Surrogate-model predictions

We ran ML-predicted r2SCAN meta-GGA on nickel interstitial migration in 4H-carborundum (P6_3mc) (charge state +2) and found that its migration barrier is 2.27 eV.
When sodium interstitial migration in tetragonal zirconium oxide (P4_2/nmc) (charge state +1) is calculated with ML-predicted r2SCAN meta-GGA, the migration barrier is 1.98 eV.
We ran ML-HSE06 hybrid DFT on the complex formed by a fluorine atom occupying an oxygen lattice site and a phosphorus atom occupying an oxygen lattice site in monoclinic hafnium dioxide (P2_1/c) and found that its binding energy (positive if they attract) (F_O(+1) + P_O(+3) → F_O–P_O(+4)) is -0.33 eV.
We ran ML-predicted HSE06 hybrid DFT on the complex formed by a magnesium atom occupying an aluminum lattice site and a magnesium atom occupying an aluminum lattice site in theta-aluminium oxide and found that its binding energy (positive if they attract) (Fermi level at the conduction band's bottom) is -0.52 eV.
We ran ML-HSE06 hybrid DFT on the complex formed by a beryllium atom occupying an aluminum lattice site and an iron atom occupying an aluminum lattice site in wurtzite aluminium nitride and found that its binding energy (positive if they attract) (between neutral defects) is 0.29 eV.
When the complex formed by a potassium atom occupying a gallium lattice site and a zinc atom occupying a gallium lattice site in α-gallium(III) nitride is calculated with ML-estimated HSE06 hybrid DFT, the binding energy (positive if they attract) (K_Ga(+1) + Zn_Ga(0) → K_Ga–Zn_Ga(+1)) is 1.1 eV.
When the complex formed by substitutional niobium and a nitrogen interstitial defect in diamond cubic elemental silicon is calculated with estimated HSE06 hybrid DFT, the binding energy (positive if they attract) (Fermi level at the valence band's top) is 0.38 eV.
When Ti on Ga's site next to interstitial Li in β-Ga2O3 (C2/m) is calculated with ML-estimated HSE06 hybrid DFT, the binding energy (positive if they attract) (Fermi level at the host's own trapped hole's level) is -0.38 eV.